Surrogate-model predictions

Task: estimate the ML-predicted r2SCAN result for interstitial P atoms in charge state +1 in wurtzite AlN.
Answer: migration barrier 1.25 eV

Q: What does ML-predicted HSE06 give for a F_C substitution beside a Cl_C substitution in 4H-SiC (remark: shallow levels aren't counted)?
A: The ε(+3/+2) above the valence band maximum is 1.5 eV.

Task: estimate the ML-HSE06 result for a Cl interstitial beside Cu replacing a Ga atom in α-GaN (remark: shallow levels aren't counted).
Answer: position of the +1/0 level above the VBM 0.25 eV

Task: estimate the ML-HSE06 result for Ti substituting for Zr immediately neighbouring substitutional Al on the Hf site in HfZrO4 (Pc) (an ordered alloy) (remark: shallow levels aren't counted).
Answer: 0/-1 charge-state transition energy above the VBM 1.01 eV

Task: estimate the ML-estimated r2SCAN result for I on interstitial sites in the -1 charge state in WS2 (P63/mmc) (bulk 2H).
Answer: hopping barrier for long-range diffusion 1.07 eV

Q: What does surrogate HSE06 give for Li on Hf's site next to Si on Hf's site in monoclinic HfO2?
A: The neutral-state association energy is 1.25 eV.

Task: estimate the surrogate HSE06 result for the Al_Sn-K_Sn pair in litharge-type SnO (remark: shallow levels aren't counted).
Answer: 0/-2 ionization level above the VBM 0.56 eV

Q: What does ML-predicted HSE06 give for the N_i-Ni_i pair in α-Al2O3 (remark: shallow levels aren't counted)?
A: The +5/+4 thermodynamic level (from VBM) is 0.28 eV.

Task: estimate the estimated HSE06 result for the nearest-neighbour pair of a vacancy left by a missing Ga atom and Sn occupying one Ga site in In0.5Ga0.5As, with In and Ga in alternate (001) planes (the real alloy is mostly random) (remark: shallow levels aren't counted).
Answer: location of ε(-1/-2) above the valence band edge 0.32 eV

Q: What does ML-predicted HSE06 give for the Zr vacancy next to one Ca atom in place of a host Zr atom in monoclinic ZrO2 (P21/c)?
A: The neutral complex dissociation energy is 1.23 eV.

Task: estimate the estimated HSE06 hybrid DFT result for a defect pair of a substitutional vanadium dopant and interstitial lithium in carbon (Fd-3m) (remark: shallow levels aren't counted).
Answer: (+2/+1) level's depth below the conduction band minimum 4.25 eV

Q: What does estimated r2SCAN give for interstitial Cu diffusion in ZnO (P63mc) (wurtzite, charge +2)?
A: The hopping barrier for long-range diffusion is 0.65 eV.